# Surrogate-model predictions for possibly hypothetical materials

Task: estimate the ML-r²SCAN result for AlTiSiZnOx glass (Al:Ti:Si:Zn = 48:27:19:6) (remark: a learned potential made the glass).
Answer: static relative permittivity ε_r 10.7

Q: What does ML-r²SCAN give for Ge–As–Se glass (43 at.% Ge, 21 at.% As and 36 at.% Se) (remark: a learned potential made the glass)?
A: The static relative permittivity ε_r is 18.7.

Q: What does ML-r²SCAN give for GeSnZrLaOx glass (Ge:Sn:Zr:La = 36:27:22:15) (remark: a learned potential made the glass)?
A: The static relative permittivity ε_r is 14.8.

Q: What does ML-r²SCAN give for Si-Ca-B-Al-O-N glass (cation ratio Si:Ca:B:Al = 63:18:11:8, N/(N+O) = 0.46) (remark: a learned potential made the glass)?
A: The static relative permittivity ε_r is 8.0.

Q: What does ML-r²SCAN give for SiTaHfOx glass (Si:Ta:Hf = 37:33:30) (remark: a learned potential made the glass)?
A: The static relative permittivity ε_r is 10.5.

Q: What does ML-r²SCAN give for Ge–Si–Sb–Te glass (15 at.% Ge, 7 at.% Si, 18 at.% Sb and 60 at.% Te) (remark: a learned potential made the glass)?
A: The static relative permittivity ε_r is 29.5.

Q: What does ML-r²SCAN give for Al–Ti glass (83 at.% Al and 17 at.% Ti, 2.229 g/cc) (remark: a learned potential made the glass)?
A: The static relative permittivity ε_r is 16.3.

Task: estimate the ML-r²SCAN result for TaTiAlNbOx glass (Ta:Ti:Al:Nb = 50:29:14:7) (remark: a learned potential made the glass).
Answer: static relative permittivity ε_r 19.2